ML estimates for possibly hypothetical materials (not calculations):

ML-r²SCAN run on K3La2USb2S9 in P2_12_12_1 finished: estimated band gap = 1.0 eV
ML-HSE06 with spin–orbit coupling run on InP/Al0.875Ga0.125As0.0625Sb0.9375 heterostructure, coherently strained to (001)-oriented InP (remark: this method failed a lab check) finished: electron barrier from the first layer into the second = 0.6 eV
ML-r²SCAN run on YFe3Sb2Pd10Pt2 in I4/mmm finished: shear modulus = 55 GPa
ML-r2SCAN+U and HSE06 run on BaSc4Si8N2O20 in P2_1 finished: electronic permittivity = 3.1
ML-r2SCAN+rVV10 run on WMo3Se4O4 in P3m1 (remark: without LO-TO splitting) finished: top optical phonon = 630 cm-1
ML-r2SCAN+rVV10 with HSE06 band edges run on P21/m TaSe3(001) on Fm-3m CaF2(111), fit 2 (remark: this method failed a lab check) finished: electron barrier = 5.0 eV
ML-HSE run on Ag2NiGeO4 in I-4, neutral vacant oxygen site (Va_O), O-rich finished: defect formation energy = 2.6 eV
ML-r²SCAN run on Nb2RhAl2 in Immm finished: bulk modulus = 182 GPa
ML-r²SCAN run on Gd2Si2O7 in Pnma, (010) surface, from the bulk band edges finished: ionization energy = 4.4 eV
ML-r²SCAN run on Hf2GeN4 in Cmcm finished: hole mass = 0.9 m_e
ML-r²SCAN run on K4Mn3TcAs4 in P3m1 finished: energy of formation = -0.5 eV/atom
ML-r²SCAN run on Ba impurity in Pt at T = 550 K finished: free energy of segregation to grain boundaries = -2.0 eV